These calculated values have been blurred a little, so none is exact.

The approximate HSE06 value of the metastable E_CBM - E(0/-) for Cu_i in monoclinic hafnium dioxide (P21/c) is 0.8 eV.
We consider the (Ca_La–Mg_Al) defect complex in rhombohedral lanthanum aluminum oxide (R-3c), for which the approximate HSE06 metastable E_CBM - E(-/2-) is 4.46 eV.
Method: approximate HSE06; property: metastable E_CBM - E(5+/4+); structure: the (C_O–F_O) defect complex in bixbyite indium sesquioxide (remark: the host may rearrange around C_O–F_O(+5); C_O–F_O(+5) may not be converged); value: about 1.06 eV.
System: F on O's site next to Li on Be's site in wurtzite BeO (P63mc); functional: approximate HSE06; metastable E_CBM - E(-/2-): about 1.8 eV.
With exchange and correlation described by approximate HSE06, the metastable E_CBM - E(2-/3-) for Ca on Hf's site next to In on Hf's site in monoclinic HfO2 (P21/c) is about 3.88 eV.
